Q: What does ML-r²SCAN with hybrid band edges give for amorphous Ca0.6La0.4Te1.2 on monolayer MoS2 (remark: a learned potential made the glass; this method failed a lab check)?
A: The conduction-edge offset (barrier for electrons) is 2.1 eV.

Q: What does ML-r²SCAN with hybrid band edges give for amorphous In2O3 on GaAs (remark: a learned potential made the glass; this method failed a lab check)?
A: The conduction-edge offset (barrier for electrons) is -1.4 eV.

Q: What does ML-r²SCAN with hybrid band edges give for the amorphous Tm0.6Zn0.4O1.3/GaN interface (remark: a learned potential made the glass; this method failed a lab check; 4f levels left out)?
A: The conduction-edge offset (barrier for electrons) is 0.6 eV.

Q: What does ML-r²SCAN with hybrid band edges give for the amorphous Hf0.9Sr0.1O1.16N0.5/4H-SiC interface (remark: a learned potential made the glass; this method failed a lab check)?
A: The conduction-edge offset (barrier for electrons) is 0.2 eV.